Properties predicted by machine learning for known or invented materials:

ML-r2SCAN+rVV10 predicts that YNaCs2I6 (Fm-3m) has an effective mass of holes of 1.19 m₀.

ML-r2SCAN meta-GGA gives TcK5O4F2 (Amm2) an effective mass of holes of 17.0 m₀.

ML-r2SCAN+rVV10 gives Ga3S7 (C2/m) an effective mass of holes of 1.96 m₀.

ML-r2SCAN+rVV10 predicts that C6H8Li5N3O11S2 (C2/m) has an effective mass of holes of 12.0 m₀.

ML-r2SCAN+rVV10 predicts that NaRb4K3Si4S12 (P2_1) has an effective mass of holes of 7.2 m₀.

ML-r2SCAN+U predicts that Co4LuBaO7 (Pna2_1) has an effective mass of holes of 11.0 m₀.

ML-r2SCAN+rVV10 predicts that In5As3P6S6 (P2_1/c) has an effective mass of holes of 1.12 m₀.

ML-r2SCAN meta-GGA gives Ba8Hf8O25 (Pmmm) an effective mass of holes of 2.29 m₀.

ML-r2SCAN meta-GGA predicts that Ga2SiO4F2 (P2_1/c) has an effective mass of holes of 3.3 m₀.

ML-r2SCAN meta-GGA gives Cu3Al2S6O18 (P2_1/c) an effective mass of holes of 14.9 m₀.

ML-r2SCAN+rVV10 predicts that YCeH2Cl4 (P-6m2) has an effective mass of holes of 31.5 m₀.

ML-r2SCAN+rVV10 gives C10H16ClF2S4Sb (P-1) an effective mass of holes of 8.7 m₀.

ML-r2SCAN meta-GGA predicts that Ta3LaO9 (C2) has an effective mass of holes of 2.60 m₀.

ML-r2SCAN+U predicts that Sr2BeMoO6 (P21/c) has an effective mass of holes of 3.19 m₀.

ML-r2SCAN meta-GGA predicts that AuYF6 (P4/mmm) has an effective mass of holes of 3.8 m₀.

ML-r2SCAN+U+rVV10 gives Fe3H12C2NCl9 (P1) an effective mass of holes of 23.5 m₀.